Values estimated by a neural network for possibly hypothetical materials (not first-principles results):

With ML-DD-RSH-CAM with spin-orbit coupling, we obtain for intermetallic Sc<sub>2</sub>RuSn in F-43m, no. 216 a predicted band gap of 0.57 eV. Calculations on C<sub>8</sub>H<sub>9</sub>N<sub>5</sub>O<sub>2</sub>S in P-1, no. 2 with ML-HSE06 yield a predicted band gap of 3.67 eV. Calculations on Mg2ZnSe2Te in P21 with ML-HSE06 yield a predicted band gap of 3.09 eV. With ML-HSE06, we obtain for Ta<sub>2</sub>Sb<sub>2</sub>TeSeBr<sub>16</sub> in P-1, no. 2 a predicted band gap of 2.26 eV. Calculations on CuMnS<sub>4</sub>O<sub>10</sub> in P4<sub>2</sub>/nbc, no. 133 with ML-HSE06 yield a predicted band gap of 2.77 eV. With ML-HSE06, we obtain for LiHo<sub>3</sub>GeS<sub>7</sub> in P6<sub>3</sub>, no. 173 (remark: 4f levels left out) a predicted band gap of 3.04 eV. With ML-HSE06, we obtain for Pd2PuO6 in P42/mnm a predicted band gap of 1.16 eV. Calculations on the scandium zinc nitride Sc<sub>3</sub>Zn<sub>3</sub>N in Fd-3m, no. 227 with ML-HSE06 yield a predicted band gap of 0.00 eV.